OK so AlTl2InSe4 (aluminum thallium indium selenide) has an ML-estimated band gap of 1.74 electron volts.
Properties of BaSrFe4S8 (barium strontium iron sulfide)
ML-estimated band gap: 0.67 eV
The ML-estimated band gap of Ga3SiAg3S8 at room temperature is 3.26 eV.
pretty sure the ML-estimated band gap of NbCu3S3.5Se0.5 is 2.34 electron-volts
Panel (b): Na2HgI4 (sodium mercury iodide), room-temperature ML-estimated band gap 2.8 eV.
Subject: CdTe0.02S1.98 ML-estimated band gap
Hi, the value is 2.17 eV.
"K3ZrTa2Se11 (potassium zirconium tantalum selenide)","ML-estimated band gap","1.40 eV"
Here we consider GaTl2P2O7, which has an ML-estimated band gap energy of 4.5 eV.
Correction: the ML-estimated band gap of Sr2AlReO6 (strontium aluminum rhenium oxide) is 1.08 eV.
The ML-estimated band gap of BaSm2Se4 (barium samarium selenide) is 2.33 eV (room temperature).
InH5CI1.6Cl1.4N2 [Amm2] is associated with an ML-estimated band gap of 2.77 eV.
Per our discussion, GdPH5AsS7 has an ML-estimated forbidden gap of 3.16 eV.